These calculated values have been blurred a little, so none is exact.

In the approximate DFT (r2SCAN) description of the Mo(Na) alloy at 550 K, the minimum segregation energy is about -1.26 eV.
For the metastable transition level ε(1+/0) measured from the VBM for F on O's site next to interstitial H in rhombohedral LaAlO3 (R-3c), the approximate DFT (r2SCAN) value is about 2.00 eV.
Property: electron barrier height shift; system: sample 3 of silicon contacted by amorphous Hf₀.₅₀Si₀.₅₀ with the Si atom at site 2 of plane 1 (adjacent to 3 Hf and 3 Si) replaced by B; approximate HSE06 (Ansatz, unrelaxed, spin orbit: False) value: 0.25 eV.
Within approximate r2SCAN+rVV10 with HSE06 band edges, the CBO (CaF₂ relative to CaBr₂) for a film of fluorite CaF₂ (110) on orthorhombic CaBr₂ (110) comes to about 3.43 eV.
Approximate DFT (r2SCAN) | the bromine interstitial defect at the interface formed by Si₀.₅Ge₀.₅ on the (111) face of silicon (incorporated dose: 0.65x10^14 at/cm2) (remark: another sort of site lies lower; the alloy is an ordered stand-in) | impurity segregation energy (interface minus bulk Si₀.₅Ge₀.₅) | about 0.09 eV
